Machine-learning estimates, not calculations

| compound | functional | remark | work of separation [J/m²] |
|---|---|---|---|
| film of In(110) [I4/mmm] on Ti(10-11) [P6_3/mmc] | ML-predicted r2SCAN+rVV10 | - | 2.74 |
| Fm-3m RbCl(100) on P42/mnm SnO2(110) | ML-predicted r2SCAN+rVV10 | - | 0.51 |
| interface between Pb(111) and Co2Si-type Ni2Si(101) | ML-predicted r2SCAN+rVV10 | this method has passed no lab check, and failed one on pairs that react | 1.8 |
| film of SnWO4(010) [Pnna] on Ba2MgWO6(111) [Fm-3m] | ML-predicted r2SCAN+rVV10 | - | 1.14 |
| film of YNiBi(110) [F-43m] on Cu2CdGeTe4(001) [I-42m] | ML-predicted r2SCAN+rVV10 | - | 1.33 |
| film of RuAl(111) [Pm-3m] on Ir4Si5(100) [P2_1/m] | ML-predicted r2SCAN+rVV10 | - | 4.74 |
| film of TmTl(111) [Pm-3m] on Nb2GaC(0001) [P6_3/mmc] | ML-predicted r2SCAN+rVV10 | - | 3.08 |
| Im-3m W(110) on Fd-3m LaRh2(111) | ML-predicted r2SCAN+rVV10 | - | 3.53 |
| film of LaTe(100) [Fm-3m] on RuSi(110) [P2_13] | ML-predicted r2SCAN+rVV10 | this method failed a lab check: work of separation | 2.11 |
| C2/m TaSb2(001) on Pm-3m BaSnO3(110) | ML-predicted r2SCAN+rVV10 | this method failed a lab check: work of separation | 3.03 |
| film of MgAu(110) [Pm-3m] on V(110) [Im-3m] | ML-predicted r2SCAN+rVV10 | - | 3.01 |
| Sr(111) on Ta2O5(110) (B-type pentoxide structure) | ML-predicted r2SCAN+rVV10 | this method failed a lab check: a work of adhesion's change between two substrates | 1.86 |
| Fd-3m YNi2(110) on P63/mmc Ru(10-11) | ML-predicted r2SCAN+rVV10 | - | 4.62 |
| R-3m LiPb(11-20) on I4/mcm TlInTe2(110) | ML-predicted r2SCAN+rVV10 | this method failed a lab check: work of separation | 0.71 |
| Pm-3m TiIr3(111) on Pm-3m ZrRu(111) | ML-predicted r2SCAN+rVV10 | - | 4.58 |
| film of WS2(0001) [P6_3/mmc] on Na2O(110) [Fm-3m] | ML-predicted r2SCAN+rVV10 | - | 0.37 |
| film of Mo3Ge(110) [Pm-3n] on TbAs(100) [Fm-3m] | ML-predicted r2SCAN+rVV10 | - | 2.79 |
| film of Re(0001) [P6_3/mmc] on LaRh2(110) [Fd-3m] | ML-predicted r2SCAN+rVV10 | - | 3.71 |
| film of Co(0001) [P6_3/mmc] on NbGe2(0001) [P6_222] | ML-predicted r2SCAN+rVV10 | - | 3.79 |
| film of YAg(100) [Pm-3m] on Pt(100) [Fm-3m] | ML-predicted r2SCAN+rVV10 | - | 5.38 |
| film of LiO(10-10) [P6_3/mmc] on CaCrO4(100) [I4_1/amd] | ML-predicted r2SCAN+rVV10 | - | 0.45 |
| film of Au(100) [Fm-3m] on Ti8Se3(001) [C2/m] | ML-predicted r2SCAN+rVV10 | - | 3.02 |
| film of TiSi2(021) [Cmcm] on YSF(10-10) [P6_3/mmc] | ML-predicted r2SCAN+rVV10 | this method failed a lab check: work of separation | 0.62 |
| film of YGe(001) [Cmcm] on Si(100) [Fd-3m] | ML-predicted r2SCAN+rVV10 | this method failed a lab check: work of separation | 1.85 |